Within ML-DFT-r2SCAN, the TiAl3/ZnO (10-10) interface is found to have an interface energy of -1.94 J/m².
Ni2Si on ZnTe(001) was studied in ML-DFT-r2SCAN, where its interface energy equals 1.59 J/m².
Within ML-DFT-r2SCAN, the Hf5Si3/Si (100) interface, with segregated Cl is found to have an interface energy of 0.77 J/m².
the Hf2Pd/AlGaAs2 (110) interface was studied in ML-DFT-r2SCAN, where its interface energy equals 0.45 J/m².
the Co/CdTe (110) interface was studied in ML-DFT-r2SCAN, where its interface energy equals 1.97 J/m².
Within ML-DFT-r2SCAN, Ca on CdTe(001) is found to have an interface energy of -3.67 J/m².
the PtAl2/InGaAs2 (110) interface was studied in ML-DFT-r2SCAN, where its interface energy equals 0.85 J/m².
the Ga/ZnO (10-10) interface was studied in ML-DFT-r2SCAN, where its interface energy equals 0.52 J/m².